Estimated by a model fitted to DFT

Calculations on the Sb (0001)/B-terminated MgB2 (0001) interface with surrogate r²SCAN+rVV10 (remark: this method has passed no lab check, and failed one on pairs that react) yield an interface separation energy of 1.42 J/m².
With surrogate r²SCAN+rVV10, we obtain for a tetragonal W2B (101)/tetragonal Hf3Te2 (001) stack a work of separation per unit area of 1.38 J/m².
Calculations on I4/m Ti4O5(001) on I4/mmm Sr4As2O(001) with surrogate r²SCAN+rVV10 (remark: this method failed a lab check: work of separation) yield a work of separation per unit area of 1.44 J/m².
With surrogate r²SCAN+rVV10, we obtain for a fcc Au (100)/hexagonal KSnAs (10-10) stack (remark: this method failed a lab check: work of separation) a work of separation per unit area of 1.22 J/m².
Calculations on a rutile RuO2 (100)/tetragonal Mn3Ga (001) stack with surrogate r²SCAN+rVV10 yield a work of separation per unit area of 4.06 J/m².
With surrogate r²SCAN+rVV10, we obtain for a hexagonal Mg (10-11)/tetragonal Ba3SiO5 (112) stack (remark: this method failed a lab check: work of separation) a work of separation per unit area of 0.45 J/m².
Calculations on a tetragonal BaTiO3 (100)/trirutile MgSb2O6 (100) stack with surrogate r²SCAN+rVV10 yield a work of separation per unit area of 0.82 J/m².
With surrogate r²SCAN+rVV10, we obtain for C2/m Nb6C5(110) on P4/mmm NbIr(100) a work of separation per unit area of 4.82 J/m².
With surrogate r²SCAN+rVV10, we obtain for a hexagonal AuSn (10-11)/α-Al (110) stack a work of separation per unit area of 2.02 J/m².
With surrogate r²SCAN+rVV10, we obtain for a L12 ScRh3 (100)/tetragonal ZnGeP2 (110) stack (remark: this method failed a lab check: work of separation) a work of separation per unit area of 3.96 J/m².
Calculations on Pm-3m NbRh3(110) on P-3m1 Co2AlSi2(01-11) with surrogate r²SCAN+rVV10 yield a work of separation per unit area of 4.58 J/m².
Calculations on R-3m RbYS2(10-11) on P-3m1 MgAl2C2(10-11) with surrogate r²SCAN+rVV10 yield a work of separation per unit area of 0.59 J/m².
Calculations on a rhombohedral CuInO2 (11-20)/orthorhombic AlGaN2 (010) [wurtzite (10-10)] stack with surrogate r²SCAN+rVV10 yield a work of separation per unit area of 1.44 J/m².
Calculations on a cubic Cu3Au (100)/tetragonal Sr3Ti2O7 (001) stack with surrogate r²SCAN+rVV10 (remark: this method failed a lab check: work of separation) yield a work of separation per unit area of 1.1 J/m².
With surrogate r²SCAN+rVV10, we obtain for the TiN (001)/NaTaO3 (010) interface (remark: this method failed a lab check: a work of adhesion's change between two substrates) an interface separation energy of 1.14 J/m².
With surrogate r²SCAN+rVV10, we obtain for an α-Al (111)/orthorhombic Ca2Sn (100) stack (remark: this method failed a lab check: work of separation) a work of separation per unit area of 1.06 J/m².
Calculations on I4/mcm Fe2B(101) on Cmc21 Rb2Se3(110) with surrogate r²SCAN+rVV10 (remark: this method failed a lab check: work of separation) yield a work of separation per unit area of 1.03 J/m².
With surrogate r²SCAN+rVV10, we obtain for a β-Mo2N (100)/hexagonal V2AlC (0001) stack a work of separation per unit area of 4.99 J/m².
Calculations on Fm-3m ZrB12(100) on Fm-3m Cs2PbCl6(100) with surrogate r²SCAN+rVV10 (remark: this method failed a lab check: work of separation) yield a work of separation per unit area of 0.55 J/m².
Calculations on a spinel ZnCr2O4 (100)/orthorhombic BaSiN2 (010) stack with surrogate r²SCAN+rVV10 yield a work of separation per unit area of 1.09 J/m².
With surrogate r²SCAN+rVV10, we obtain for the Be (0001)/YB-terminated YB2 (11−21) interface (remark: this method has passed no lab check, and failed one on pairs that react) an interface separation energy of 2.93 J/m².
Calculations on the Al (111)/Ni2B (112) interface with surrogate r²SCAN+rVV10 (remark: this method has passed no lab check, and failed one on pairs that react) yield an interface separation energy of 4.05 J/m².
Calculations on Ir(001) on LiTaO3(11−20) (lithium niobate structure) with surrogate r²SCAN+rVV10 (remark: this method failed a lab check: a work of adhesion's change between two substrates) yield an interface separation energy of 1.75 J/m².
With surrogate r²SCAN+rVV10, we obtain for a cubic TaN (100)/cubic Pd13Te3 (100) stack a work of separation per unit area of 2.57 J/m².